Estimated by a model fitted to DFT

BiAlO$_3$(11-20) (R3c) with a Pd$_3$S(001) (Cmcm) overlayer | ML-r²SCAN+rVV10 (remark: this method failed a lab check: work of separation) | work of separation: 1.62 J/m²
Ti$_2$AlN(0001) (P6$_3$/mmc) with a NbN(100) (Fm-3m) overlayer | ML-r²SCAN+rVV10 | work of separation: 4.11 J/m²
PbO(100) (Pbcm) with a CaMgC$_2$O$_6$(10-11) (R-3) overlayer | ML-r²SCAN+rVV10 | work of separation: 0.37 J/m²
Pm-3n V3Sn(100) on P-3m1 Co2AlSi2(11-20) | ML-r²SCAN+rVV10 | work of separation: 3.37 J/m²
TiS$_2$(0001) (P-3m1) with a Re(10-10) (P6$_3$/mmc) overlayer | ML-r²SCAN+rVV10 (remark: this method failed a lab check: work of separation) | work of separation: 2.26 J/m²
LaYO$_3$(001) (Pnma) with a Ti$_3$AlC(110) (Pm-3m) overlayer | ML-r²SCAN+rVV10 (remark: this method failed a lab check: work of separation) | work of separation: 2.36 J/m²
Fm-3m Ca(100) on Pnma PtGe(011) | ML-r²SCAN+rVV10 | work of separation: 2.34 J/m²
RbO(001) (Immm) with a Pa(110) (I4/mmm) overlayer | ML-r²SCAN+rVV10 (remark: this method failed a lab check: work of separation) | work of separation: 0.99 J/m²
BiGaO$_3$(100) (Pcca) with a Cu(100) (Fm-3m) overlayer | ML-r²SCAN+rVV10 (remark: this method failed a lab check: work of separation) | work of separation: 1.26 J/m²
Fm-3m TaN(100) on P-3m1 SnS2(0001) | ML-r²SCAN+rVV10 (remark: this method failed a lab check: work of separation) | work of separation: 1.61 J/m²
I4/mcm Zr2Si(101) on P63/mmc MnTe(10-12) | ML-r²SCAN+rVV10 (remark: this method failed a lab check: work of separation) | work of separation: 1.8 J/m²
Nb(100) (Im-3m) with a RuO$_2$(101) (P4$_2$/mnm) overlayer | ML-r²SCAN+rVV10 | work of separation: 4.9 J/m²
La(111) on ZrO2(110) (polar orthorhombic hafnia structure) | ML-r²SCAN+rVV10 (remark: this method failed a lab check: a work of adhesion's change between two substrates) | work of separation: 1.78 J/m²
Fm-3m Co(110) on P63mc CdS(10-10) | ML-r²SCAN+rVV10 (remark: this method failed a lab check: work of separation) | work of separation: 1.72 J/m²
Ca(111)/HfN(001) (rock salt type) interface | ML-r²SCAN+rVV10 (remark: this method has passed no lab check, and failed one on pairs that react) | work of separation: 1.45 J/m²
TaTe$_2$(20-1) (C2/m) with a Ru(10-11) (P6$_3$/mmc) overlayer | ML-r²SCAN+rVV10 | work of separation: 1.95 J/m²
Cd(0001) (P6$_3$/mmc) with a NdTe(100) (Fm-3m) overlayer | ML-r²SCAN+rVV10 | work of separation: 0.88 J/m²
Li$_2$Se(111) (Fm-3m) with a Ta$_2$GaC(0001) (P6$_3$/mmc) overlayer | ML-r²SCAN+rVV10 (remark: this method failed a lab check: work of separation) | work of separation: 1 J/m²
LaSeF(10-10) (P6$_3$/mmc) with a Cr$_2$AlC(10-10) (P6$_3$/mmc) overlayer | ML-r²SCAN+rVV10 (remark: this method failed a lab check: work of separation) | work of separation: 0.45 J/m²
HoTl(100) (Pm-3m) with a W(110) (Im-3m) overlayer | ML-r²SCAN+rVV10 | work of separation: 3.52 J/m²
P6/mmm SrPd5(11-21) on Fm-3m Pt(110) | ML-r²SCAN+rVV10 | work of separation: 3.49 J/m²
Au(110) (Fm-3m) with a TiRu(110) (Pm-3m) overlayer | ML-r²SCAN+rVV10 | work of separation: 3.37 J/m²
TiO$_2$(100) (P4$_2$/mnm) with a CsN$_3$(112) (I4/mcm) overlayer | ML-r²SCAN+rVV10 | work of separation: 0.56 J/m²
Li$_2$Te(111) (Fm-3m) with a NbSe$_2$(0001) (P6$_3$/mmc) overlayer | ML-r²SCAN+rVV10 (remark: this method failed a lab check: work of separation) | work of separation: 0.44 J/m²